Estimates, from a fitted model

# ML-estimated band gap [eV]
orthorhombic Cd2YGa0.95In0.05Te5 (Cmc2_1): 1.17
Ge1.6Sn2.4SSe3: 0.99
Bi2Te2O: 0.34
Zn0.93Na0.07O: 3.18
La2AgRuO6: 1.05
BeZn4Te4S: 2.53
As4Se5: 1.89
Rb2WO8: 3.52